A fitted model's guesses for known or invented materials:

crystal; space group; functional; remark; result
Ca5Sn5Hg3Rh2; Imm2; ML-HSE06; -; predicted band gap 0.0 eV
KVCl6; C2/c; ML-r²SCAN+rVV10; without LO-TO splitting; highest phonon wavenumber at q = 0 (without LO–TO splitting) 378 cm-1